At the ML-r2SCAN+rVV10 level, SnRh2Sb in P4/mmm shows an estimated Eg of 0.00 eV.